trigonal CaCd2P2(10-11)/cubic SrTiO3(100) junction by ML-r2SCAN+rVV10 with HSE06 band edges -> valence offset (film less substrate) 2.85 eV
grossite CaAl4O7(11-1)/rhombohedral AgScO2(01-12) junction, fit 2 by ML-r2SCAN+rVV10 with HSE06 band edges -> valence offset (film less substrate) -1.14 eV
polar orthorhombic ZrO2(100)/cubic InSb(100) junction by ML-r2SCAN+rVV10 with HSE06 band edges -> valence offset (film less substrate) -4.30 eV
InSe(0001) [P6_3/mmc]/tetragonal Ba2HfS4(110) junction by ML-r2SCAN+rVV10 with HSE06 band edges -> valence offset (film less substrate) 0.56 eV
cubic Si(100)/tetragonal SnF4(001) junction by ML-r2SCAN+rVV10 with HSE06 band edges -> valence offset (film less substrate) 4.99 eV
rhombohedral NaYS2(10-14)/cubic LaP(100) junction by ML-r2SCAN+rVV10 with HSE06 band edges -> valence offset (film less substrate) -1.91 eV
cubic NaCl(100)/tetragonal ZnSnAs2(100) junction by ML-r2SCAN+rVV10 with HSE06 band edges -> valence offset (film less substrate) -3.03 eV
Pnma BeAl2O4(101) on I-42d CuGaSe2(110) by ML-r2SCAN+rVV10 with HSE06 band edges -> valence offset (film less substrate) -3.55 eV
tetragonal BaMoO4(001)/monoclinic BiVO4(110) junction by ML-r2SCAN+rVV10 with HSE06 band edges -> valence offset (film less substrate) -1.31 eV
cubic InAs(110)/hexagonal K3As(0001) junction by ML-r2SCAN+rVV10 with HSE06 band edges -> valence offset (film less substrate) -0.42 eV
tetragonal Si3Ge(210) [diamond structure (310)]/cubic ZnSe(100) junction, fit 2 by ML-r2SCAN+rVV10 with HSE06 band edges -> valence offset (film less substrate) 1.13 eV
Pmn21 Cu3PSe4(010) on P21/m HfSe3(001) by ML-r2SCAN+rVV10 with HSE06 band edges -> valence offset (film less substrate) 0.27 eV
Fd-3m MgRh2O4(100) on 4H SiC(10-10) by ML-r2SCAN+rVV10 with HSE06 band edges -> valence offset (film less substrate) -0.12 eV
tetragonal SrMoO4(001)/orthorhombic ZnAs(010) junction by ML-r2SCAN+rVV10 with HSE06 band edges -> valence offset (film less substrate) -4.06 eV
cubic CsCl(110)/cubic Rb2PtCl6(100) junction by ML-r2SCAN+rVV10 with HSE06 band edges -> valence offset (film less substrate) -0.14 eV
cubic SnTe(110)/cubic KHgF3(100) junction by ML-r2SCAN+rVV10 with HSE06 band edges -> valence offset (film less substrate) 2.23 eV
cubic SrTiO3(110)/cubic BP(110) junction, fit 2 by ML-r2SCAN+rVV10 with HSE06 band edges -> valence offset (film less substrate) -2.70 eV
cubic La2Hf2O7(110)/hexagonal GaN(10-10) junction by ML-r2SCAN+rVV10 with HSE06 band edges -> valence offset (film less substrate) -1.19 eV
Pna21 ZnGeN2(010) on F-43m BeTe(110) by ML-r2SCAN+rVV10 with HSE06 band edges -> valence offset (film less substrate) -1.60 eV
cubic CaS(100)/cubic BP(110) junction by ML-r2SCAN+rVV10 with HSE06 band edges -> valence offset (film less substrate) -0.56 eV
rhombohedral RbPrSe2(10-14)/monoclinic BiScO3(010) junction by ML-r2SCAN+rVV10 with HSE06 band edges (remark: 4f levels left out) -> valence offset (film less substrate) 1.59 eV
hexagonal ZnO(10-10)/tetragonal AlInP2(112) [zincblende (110)] junction by ML-r2SCAN+rVV10 with HSE06 band edges -> valence offset (film less substrate) -1.66 eV
Pnma YCuS2(100) on R-3m NaYS2(10-14) by ML-r2SCAN+rVV10 with HSE06 band edges -> valence offset (film less substrate) 0.62 eV
hexagonal MoSe2(0001)/cubic AlAs(110) junction by ML-r2SCAN+rVV10 with HSE06 band edges -> valence offset (film less substrate) 0.39 eV